Rough figures, taken from calculations and perturbed at random

BeO (P63mc), diffusion of the Ga(Be)-V(Be) complex, wurtzite, q = -1 / approximate r²SCAN / migration barrier (within the (0 0 1) plane) 2.19 eV